Estimated by a model fitted to DFT

Interstitial O next to interstitial vanadium (V, which isn't a vacancy) in diamond-cubic Ge (space group Fd-3m) was studied in ML-estimated HSE06 (remark: shallow levels aren't counted), where its (2+/+) double donor level below the conduction band equals 0.64 eV. Within ML-estimated HSE06, Al at a site normally held by Hf with the V_Hf defect as its nearest neighbour in monoclinic HfO2 (space group P21/c) (remark: shallow levels aren't counted) is found to have a depth of the -3/-5 level below the CBM of 3.23 eV. Within ML-predicted HSE06, a complex of a F_i interstitial and a Fe_i interstitial in monoclinic ZrO2 (remark: shallow levels aren't counted) is found to have a distance of the +2/+1 level below the conduction band of 3.35 eV. Within ML-HSE06, In on the Mo site next to a H interstitial in 2H-MoS2 (remark: shallow levels aren't counted) is found to have a 0/-1 transition level relative to the CBM (downward) of 1.41 eV. As on In's site next to interstitial Mn in crystalline InGaZnO4, with Ga and Zn ordered in rows was studied in ML-predicted HSE06 (remark: shallow levels aren't counted), where its E_C − ε(+1/0) equals 0.11 eV. Cd on the Ga sublattice immediately neighbouring a single Al atom replacing Ga in beta-Ga2O3 was studied in surrogate HSE06 (remark: shallow levels aren't counted), where its CBM-referenced depth of ε(+1/0) equals 3.6 eV. Within ML-DFT-HSE06, vanadium (V, which isn't a vacancy) on Si's site next to interstitial Co in 4H-SiC (space group P63mc) (remark: shallow levels aren't counted) is found to have a (0/−1) defect level below the bottom of the conduction band of 0.29 eV. Within ML-HSE06, the C_N substitutional defect and Mg occupying one Si site on neighbouring sites in Si2N2O (space group Cmc21) (remark: shallow levels aren't counted) is found to have a 0/-1 level below the conduction band minimum of 4.89 eV.